Estimated by a model fitted to DFT

Compound; Functional; Remark; Result
Ga2O3 (0001) (corundum structure) covered by Ir (001); ML-r²SCAN+rVV10; this method failed a lab check: a work of adhesion's change between two substrates; work of separation (WoS) 1.39 J/m²
SiC (110) (F-43m) on top of tetragonal CuPN2 (101); ML-r²SCAN+rVV10; -; work of interfacial separation 3.23 J/m²
tetragonal Ta2Se (001) on top of cubic Cu15Si4 (100); ML-r²SCAN+rVV10; -; work of interfacial separation 0.79 J/m²
cubic LaMg2 (111) on top of cubic Na (111); ML-r²SCAN+rVV10; -; work of interfacial separation 1.12 J/m²